Values estimated by a neural network for real and hypothetical materials

AlGaAs (Al content 62.5%)/In0.375Al0.3125Ga0.3125As heterojunction, strained to InP (001) by ML-HSE06 + SOC (remark: this method failed a lab check) => valence band offset of the first layer with respect to the second layer -0.04 eV